Estimates for ideal, clean interfaces

{"compound": "RbSmS2(0001)/CaSe(100)", "method": "surrogate r²SCAN+rVV10", "work of separation [J m-2]": 0.18}